1. Y2TiPt3Ga4 in P-4m2, tetragonal: ML-DFT-r2SCAN rms Fermi velocity 4.3 ×10⁵ m/s